Surrogate-model predictions for materials that may not exist (not first-principles results).

Q: What does an ML model of a dielectric-dependent hybrid with spin–orbit coupling give for a Sr0.5Ba0.5HfO3/strontium stannate heterostructure on a (001) SrZrO3 substrate (remark: this method failed a lab check)?
A: The CBM of SrSnO3 relative to Ba0.5Sr0.5HfO3 is -2.15 eV.

Q: What does an ML model of a dielectric-dependent hybrid with spin–orbit coupling give for a strontium titanate/Sr0.5Pb0.5Sn0.25Ti0.75O3 heterostructure on a (001) SrTiO3 substrate (remark: this method failed a lab check)?
A: The CBM of Sr0.5Pb0.5Sn0.25Ti0.75O3 relative to SrTiO3 is -0.04 eV.

Task: estimate the ML model of a dielectric-dependent hybrid with spin–orbit coupling result for a β-Al0.75In0.5Ga0.75O3/β-Ga0.75Al1.25O3 heterostructure on a (010) β-Al0.75In0.5Ga0.75O3 substrate (remark: this method failed a lab check).
Answer: CBM of β-Al1.25Ga0.75O3 relative to β-Al0.75In0.5Ga0.75O3 1.17 eV

Q: What does an ML model of a dielectric-dependent hybrid with spin–orbit coupling give for a strontium zirconate/SrTi0.5Sn0.5O3 heterostructure on a (001) BaSnO3 substrate (remark: this method failed a lab check)?
A: The CBM of SrSn0.5Ti0.5O3 relative to SrZrO3 is -0.80 eV.

Q: What does an ML model of a dielectric-dependent hybrid with spin–orbit coupling give for a β-Ga0.75Al1.25O3/β-ScGaO3 heterostructure on a (001) β-Al0.75Ga1.25O3 substrate (remark: this method failed a lab check)?
A: The CBM of β-ScGaO3 relative to β-Al1.25Ga0.75O3 is -0.12 eV.

Q: What does an ML model of a dielectric-dependent hybrid with spin–orbit coupling give for a potassium tantalate/lanthanum scandate heterostructure on a (001) Ba0.5Ca0.5HfO3 substrate (remark: this method failed a lab check)?
A: The CBM of LaScO3 relative to KTaO3 is 2.45 eV.

Task: estimate the ML model of a dielectric-dependent hybrid with spin–orbit coupling result for a barium stannate/Na0.5K0.5TaO3 heterostructure on a (001) BiAl0.75Sc0.25O3 substrate (remark: this method failed a lab check).
Answer: CBM of K0.5Na0.5TaO3 relative to BaSnO3 0.39 eV

Task: estimate the ML model of a dielectric-dependent hybrid with spin–orbit coupling result for PbZr0.25Sn0.75O3/LaInO3 on BaHf0.75Ti0.25O3(001) (remark: this method failed a lab check).
Answer: CBM of LaInO3 relative to PbZr0.25Sn0.75O3 0.98 eV

Task: estimate the ML model of a dielectric-dependent hybrid with spin–orbit coupling result for a lead hafnate/KNb0.25Ta0.75O3 heterostructure on a (001) K0.5Ag0.5TaO3 substrate (remark: this method failed a lab check).
Answer: CBM of KTa0.75Nb0.25O3 relative to PbHfO3 -0.49 eV

Q: What does an ML model of a dielectric-dependent hybrid with spin–orbit coupling give for a β-AlGaO3/β-AlGa0.5In0.5O3 heterostructure on a (010) β-Al0.5Ga1.5O3 substrate (remark: this method failed a lab check)?
A: The CBM of β-AlIn0.5Ga0.5O3 relative to β-AlGaO3 is -1.16 eV.

Task: estimate the ML model of a dielectric-dependent hybrid with spin–orbit coupling result for SrZr0.75Sn0.25O3/SrZr0.75Hf0.25O3 on BiScO3(001) (remark: this method failed a lab check).
Answer: CBM of SrZr0.75Hf0.25O3 relative to SrZr0.75Sn0.25O3 -0.29 eV

Q: What does an ML model of a dielectric-dependent hybrid with spin–orbit coupling give for a β-Ga0.75Al1.25O3/β-Al0.5In0.25Ga1.25O3 heterostructure on a (010) β-Al0.25Ga1.75O3 substrate (remark: this method failed a lab check)?
A: The CBM of β-Al0.5In0.25Ga1.25O3 relative to β-Al1.25Ga0.75O3 is -1.10 eV.

Task: estimate the ML model of a dielectric-dependent hybrid with spin–orbit coupling result for β-Ga2O3/β-Al1.25Ga0.75O3 on β-Al1.5Ga0.5O3(010) (remark: this method failed a lab check).
Answer: CBM of β-Al1.25Ga0.75O3 relative to β-Ga2O3 1.41 eV

Task: estimate the ML model of a dielectric-dependent hybrid with spin–orbit coupling result for a β-In0.25Al0.75GaO3/β-Al0.25In0.5Ga1.25O3 heterostructure on a (−201) β-Al0.25Ga1.75O3 substrate (remark: this method failed a lab check).
Answer: CBM of β-Al0.25In0.5Ga1.25O3 relative to β-Al0.75In0.25GaO3 -0.58 eV

Q: What does an ML model of a dielectric-dependent hybrid with spin–orbit coupling give for an YLuO3/Sr0.5Pb0.5Hf0.75Sn0.25O3 heterostructure on a (001) BaSnO3 substrate (remark: this method failed a lab check)?
A: The CBM of Sr0.5Pb0.5Hf0.75Sn0.25O3 relative to YLuO3 is -1.67 eV.

Q: What does an ML model of a dielectric-dependent hybrid with spin–orbit coupling give for β-Al1.5In0.5O3/β-Ga2O3 on β-Al0.75Ga1.25O3(010) (remark: this method failed a lab check)?
A: The CBM of β-Ga2O3 relative to β-Al1.5In0.5O3 is -0.78 eV.

Q: What does an ML model of a dielectric-dependent hybrid with spin–orbit coupling give for a β-Ga1.75In0.25O3/β-Ga1.25Al0.75O3 heterostructure on a (010) β-Al0.75In0.5Ga0.75O3 substrate (remark: this method failed a lab check)?
A: The CBM of β-Al0.75Ga1.25O3 relative to β-In0.25Ga1.75O3 is 0.91 eV.

Q: What does an ML model of a dielectric-dependent hybrid with spin–orbit coupling give for an Y0.5La0.5ScO3/Ca0.5Ba0.5TiO3 heterostructure on a (001) SrTiO3 substrate (remark: this method failed a lab check)?
A: The CBM of Ba0.5Ca0.5TiO3 relative to La0.5Y0.5ScO3 is -2.89 eV.

Q: What does an ML model of a dielectric-dependent hybrid with spin–orbit coupling give for a β-AlGaO3/β-AlGa0.5In0.5O3 heterostructure on a (−201) β-Al1.5Ga0.5O3 substrate (remark: this method failed a lab check)?
A: The CBM of β-AlIn0.5Ga0.5O3 relative to β-AlGaO3 is -0.79 eV.

Q: What does an ML model of a dielectric-dependent hybrid with spin–orbit coupling give for a PbTi0.75Zr0.25O3/bismuth scandate heterostructure on a (001) SrTiO3 substrate (remark: this method failed a lab check)?
A: The CBM of BiScO3 relative to PbZr0.25Ti0.75O3 is 1.04 eV.

Q: What does an ML model of a dielectric-dependent hybrid with spin–orbit coupling give for a LaIn0.25Sc0.75O3/sodium antimonate heterostructure on a (001) PbSnO3 substrate (remark: this method failed a lab check)?
A: The CBM of NaSbO3 relative to LaSc0.75In0.25O3 is -4.04 eV.

Q: What does an ML model of a dielectric-dependent hybrid with spin–orbit coupling give for a β-Ga0.5Al1.5O3/β-Al1.25In0.5Ga0.25O3 heterostructure on a (010) β-Al1.25In0.5Ga0.25O3 substrate (remark: this method failed a lab check)?
A: The CBM of β-Al1.25In0.5Ga0.25O3 relative to β-Al1.5Ga0.5O3 is -1.04 eV.

Q: What does an ML model of a dielectric-dependent hybrid with spin–orbit coupling give for β-AlIn0.25Ga0.75O3/β-Al0.25In0.25Ga1.5O3 on β-Al0.5In0.25Ga1.25O3(−201) (remark: this method failed a lab check)?
A: The CBM of β-Al0.25In0.25Ga1.5O3 relative to β-AlIn0.25Ga0.75O3 is -0.50 eV.

Task: estimate the ML model of a dielectric-dependent hybrid with spin–orbit coupling result for a β-Ga1.5Al0.5O3/β-Ga0.75Al1.25O3 heterostructure on a (010) β-Ga2O3 substrate (remark: this method failed a lab check).
Answer: CBM of β-Al1.25Ga0.75O3 relative to β-Al0.5Ga1.5O3 0.81 eV